Predictions of a model fitted to DFT for materials that may not exist (not calculations):

* Bi (space group R-3m), dilute Ga solute: ML-r2SCAN+rVV10 solution energy relative to the elemental solute 0.59 eV
* Ca3AlSe4Cl (space group I4/mcm): ML-r2SCAN+rVV10 hole mass 0.98 m_e
* a-S0.72As0.23Ga0.05: ML-HSE06 (remark: a learned potential made the glass) estimated band gap excluding tail states 2.57 eV
* Ba2SiO4 (space group Pnma): ML-r²SCAN average linear thermal expansion coefficient at room temperature 14.6 ×10⁻⁶ K⁻¹
* YZr4Ir5 intermetallic (space group P4/mmm): ML-r²SCAN (remark: without LO-TO splitting) highest-frequency Γ mode without LO–TO splitting 224 1/cm
* PbZrxSn1−xO3 (x = 0.75)–LaAlxLu1−xO3 (x = 0.25) heterointerface grown on SrZr0.5Hf0.5O3(001): an ML model of a dielectric-dependent hybrid+SOC (remark: this method failed a lab check) conduction band lineup (LaAl0.25Lu0.75O3 measured from PbZr0.75Sn0.25O3) 2.82 eV
* amorphous Hf78Pb13Si9 oxynitride with 50% N: ML-r2SCAN+rVV10 (remark: a learned potential made the glass) density 9.26 g/cm^3
* monolayer WSi2N4 on Td-MoTe2: ML-r2SCAN+rVV10 unrelaxed interfacial cleavage energy 0.27 J/m2